Estimates from a network trained on simulations for real and hypothetical materials

Compound & Symmetry & Functional & Formation energy [eV/atom] \\
\hline
orthorhombic In$_2$PbPt$_2$ & Immm & ML-r2SCAN & -0.4 \\
orthorhombic Sr$_3$GeCl$_2$ & Immm & ML-r2SCAN+rVV10 & -1.8 \\
tetragonal CeCuGeI & I4/mmm & ML-r2SCAN & -0.8 \\
monoclinic AgZnAlSe$_3$ & Cm & ML-r2SCAN+rVV10 & -0.7 \\